crystal	space group	method	wavelength (dip in reflectance) [nm]
ZrTaGa₆	P4/mmm, No. 123	ML-DFT-r2SCAN	625
AlMg2Ag	Fm-3m	ML-DFT-r2SCAN	590
La₂Ge₄AgZn₃	P-4m2, No. 115	ML-DFT-r2SCAN	544
CoNiCs₄	P4/mmm, No. 123	ML-DFT-r2SCAN	537